Surrogate-model predictions

- wurtzite AlN, first-neighbour pair formed by one As atom in place of a host N atom and one Cl atom in an interstitial position: ML-HSE06 (remark: shallow levels aren't counted) +3/+2 ionization level above the VBM 0.37 eV
- crystalline InGaZnO4, with Ga and Zn ordered in rows, nearest-neighbour pair of the Mg-on-In substitution and Na at an interstitial site: ML-HSE06 (remark: shallow levels aren't counted) +1/0 thermodynamic level (from VBM) 0.1 eV
- CdTe (F-43m), Te-site N with an adjacent Te vacancy, q = -1, zinc-blende: ML-predicted r2SCAN hopping barrier for long-range diffusion 1.83 eV
- zinc-blende GaAs, I occupying one As site with As occupying one Ga site as its nearest neighbour: ML-predicted HSE06 Fermi-level-dependent binding energy at the conduction band's bottom 0.98 eV
- ZnO, Pd interstitial in the +2 charge state, wurtzite: ML-estimated HSE06 activation energy for migration 1.04 eV
- bixbyite Y2O3, +1 state of interstitial I: ML-predicted r2SCAN migration barrier 1.27 eV
- BN (F-43m), substitutional P on the B sublattice beside Be on the B site: ML-estimated HSE06 energy gain upon Be_B(-1) + P_B(0) → Be_B–P_B(-1) 0.38 eV
- m-HfO2, La at a Hf site paired with Na at a Hf site: ML-HSE06 equilibrium binding energy at mid-gap -0.39 eV
- zircon, ZrSiO4, V_Si defect next to substitutional Zn on the Si site: estimated HSE06 (remark: shallow levels aren't counted) 0/-1 level relative to the VBM 1.68 eV
- wurtzite BeO, Ca at a site normally held by Be immediately neighbouring the Co interstitial: ML-HSE06 energy lowering upon pairing, Ca_Be(0) + Co_i(+2) → Ca_Be–Co_i(+2) 0.25 eV
- α-Al2O3 (R-3c), nearest-neighbor pair of a nitrogen interstitial and a beryllium interstitial: ML-estimated HSE06 stabilization energy of the pair in Be_i(+2) + N_i(-1) → Be_i–N_i(+1) 2.31 eV
- β-Ga2O3, nearest-neighbour pair of an extra K atom between lattice sites and substitutional Mo on the Ga site: estimated HSE06 binding energy at E_F = the host's own trapped hole's level -1.02 eV